MgCr2Se4 (space group Fd-3m, cubic)
functional: ML-r²SCAN+rVV10
predicted band gap: 1.12 eV